Machine-learning estimates, not calculations

{"compound": "CuGaS2 (101) (I-42d)/SrTiO3 (110) (Pm-3m) interface", "method": "ML-estimated r²SCAN+rVV10", "work of separation [J/m²]": 0.61}
{"compound": "Zr-terminated Zr2SnC (0001) (211 MAX structure) with a Ce (001) overlayer", "method": "ML-estimated r²SCAN+rVV10", "remark": "this method has passed no lab check, and failed one on pairs that react", "work of separation [J/m²]": 2.62}
{"compound": "Nb5B6 (010) (Cmmm)/CaTiO3 (100) (Pnma) interface", "method": "ML-estimated r²SCAN+rVV10", "remark": "this method failed a lab check: work of separation", "work of separation [J/m²]": 2.71}
{"compound": "Mo2B (211) (I4/mcm)/PdTe (0001) (P63/mmc) interface", "method": "ML-estimated r²SCAN+rVV10", "work of separation [J/m²]": 3.36}